Machine-learning estimates, not calculations

CuTe(001) on CuPN2(110) | ML-estimated r2SCAN+rVV10 (remark: this method failed a lab check: work of separation) | work of separation 0.54 J/m²
rock-salt NbN(100) on LiZn(100) | ML-estimated r2SCAN+rVV10 | work of separation 2.03 J/m²
Dy(0001) on TiSi2(010) (Cmcm) | ML-estimated r2SCAN+rVV10 | work of separation 3.48 J/m²
Hf5Ge3(10-11) on TiGe2(111) | ML-estimated r2SCAN+rVV10 | work of separation 3.3 J/m²
PtSn2(111) on Ni2In3(0001) | ML-estimated r2SCAN+rVV10 | work of separation 2.19 J/m²
HfB2(0001) on Mo(110) | ML-estimated r2SCAN+rVV10 | work of separation 5.49 J/m²
Pm-3m LaMg(100) on Cmcm NiB(010) | ML-estimated r2SCAN+rVV10 | work of separation 2.61 J/m²
CoSi2(111)–Al(001) interface | ML-estimated r2SCAN+rVV10 (remark: this method has passed no lab check, and failed one on pairs that react) | work of separation 2.39 J/m²
Im-3m Ta(110) on Fm-3m Cu(100) | ML-estimated r2SCAN+rVV10 | work of separation 3.96 J/m²
YZn(100) on TaMoN(001) | ML-estimated r2SCAN+rVV10 | work of separation 2.46 J/m²
Nb(110) on Sc5Si3(0001) | ML-estimated r2SCAN+rVV10 | work of separation 3.43 J/m²
R-3m KNdTe2(10-14) on P21/m TiS3(10-1) | ML-estimated r2SCAN+rVV10 | work of separation 0.58 J/m²
Y5Ge3(0001) on PbS(111) | ML-estimated r2SCAN+rVV10 (remark: this method failed a lab check: work of separation) | work of separation 2.11 J/m²
CaO(100) on BaNiO3(11-20) | ML-estimated r2SCAN+rVV10 | work of separation 0.82 J/m²
CuAl(10-1) on K2MgH4(001) | ML-estimated r2SCAN+rVV10 (remark: this method failed a lab check: work of separation) | work of separation 0.93 J/m²
YP(100) on Fe(111) | ML-estimated r2SCAN+rVV10 | work of separation 2.18 J/m²